# Output of a DFT surrogate for possibly hypothetical materials (not simulated directly)

[ML-HSE06] NiTiMoO6 in Pbcn, (010) surface, from the bulk band edges: IP = 8.23 eV
[ML-HSE06] trigonal BiCsTe2 in #164, (01-13) surface plane, from the bulk band edges: IP = 4.57 eV
[ML-r2SCAN] LaFeO3 in Pnma, (100) surface, from the bulk band edges: IP = 5.72 eV
[ML-r2SCAN+rVV10] tetragonal Tl2SiMo2O9 in #96, (0 0 1) surface plane, from the bulk band edges: IP = 6.79 eV
[ML-HSE06] LaTa2CdSbO10 in C2/c, (010) surface, from the bulk band edges: IP = 7.86 eV
[ML-r2SCAN+U] monoclinic PdNi2Li2O6 in #12, (1 1 1) surface plane, from the bulk band edges: IP = 5.91 eV
[ML-HSE06] tetragonal AcNaOTe in #129, (1 0 2) surface plane, from the bulk band edges: IP = 4.59 eV
[ML-HSE06] YAgSe2 in P-421m, (101) surface, from the bulk band edges: IP = 5.75 eV